Estimated by a model fitted to DFT

hexagonal GaN, complex of interstitial O and interstitial O by estimated HSE06 -> complex binding energy, O_i(0) + O_i(+1) → O_i–O_i(+1) 0.93 eV